Surrogate-model predictions

When Mn on In's site next to Si on In's site in zinc-blende InP (F-43m) is calculated with surrogate HSE06 hybrid DFT (remark: shallow levels aren't counted), the E(1+/0) - E_VBM is 0.23 eV. We ran surrogate r2SCAN meta-GGA on migration of the Mo interstitial in ordered In₀.₅Ga₀.₅As (P-4m2, no. 115) (ordered zinc-blende, +1 charge state) and found that its migration barrier is 0.66 eV. When an interstitial K atom adjacent to O-site N (Kᵢ–N_O) in InGaZnO₄ (indium gallium zinc oxide) (P2/m, no. 10) (an ordered alloy) is calculated with ML-estimated HSE06 hybrid DFT, the binding energy of the complex (p-type limit, EF = Ev, energy released on pairing) is -1.68 eV. When an interstitial Fe atom adjacent to Hf-site Y (Feᵢ–Y_Hf) in hafnon (hafnium(IV) silicate) is calculated with ML-estimated HSE06 hybrid DFT, the binding energy of the complex (Y_Hf′ + Feᵢ•••• -> (Y_Hf-Feᵢ)•••, energy released on pairing) is 1.94 eV. When an interstitial Ni atom adjacent to an interstitial H atom (Niᵢ–Hᵢ) in monoclinic hafnium dioxide (P2₁/c, no. 14) is calculated with ML-estimated HSE06 hybrid DFT (remark: shallow levels aren't counted), the E_CBM - E(1−/2−) is 0.11 eV. When migration of the Al interstitial in BN (boron nitride) (P6₃/mmc, no. 194) (hexagonal, -1 charge state) is calculated with estimated r2SCAN meta-GGA, the migration barrier is 0.45 eV. We ran ML-predicted HSE06 hybrid DFT on Mo migration by the interstitial mechanism in Al2O3 (C2/m) (θ-phase, charge +3) and found that its migration barrier is 1.75 eV. When a Si vacancy adjacent to Si-site Sb (V_Si–Sb_Si) in 4H-carborundum is calculated with ML-estimated HSE06 hybrid DFT, the binding energy of the complex (Sb_Si• + V_Si× -> (Sb_Si-V_Si)•, energy released on pairing) is 0.22 eV.